Estimates, from a fitted model

# ML-estimated melting temperature T_m [K]; ML-estimated volume per atom [Å³ per atom]; ML-estimated Debye temperature [K]; ML-estimated heat of formation [eV/atom]; ML-estimated total thermal conductivity [W/(m K)]
Sr8Se3 | 1420 39.1 185 -1.25 3.4
Ge6Br4O2 | 644 25.5 182 -0.74 1.4
InBS3 | 1083 20.0 264 -0.62 2.2
SbI | 594 37.5 125 -0.20 0.9
BaCo | 903 33.7 127 0.10 2.1
Sr(YSe2)2 | 1776 27.3 245 -2.22 1.8
GeB2I10 | 401 39.6 103 -0.17 0.9
Rb3LaBr3Cl3 | 938 38.3 144 -2.29 0.64
Sn2S9 | 616 25.0 195 -0.25 2.3
MnAgSb | 1020 21.4 195 -0.08 1.7
Na2O5 [Pnma] | 552 13.60 329 -0.77 2.0
CaFe2F6 | 1306 12.86 421 -3.07 2.7
Cs3NdF6 | 1178 24.2 177 -3.49 0.9
Sc2CoSe4 | 1557 22.4 268 -1.43 2.2
K3LaBr6 | 895 36.8 146 -2.14 0.71
Cl3N | 192 25.0 160 0.09 1.6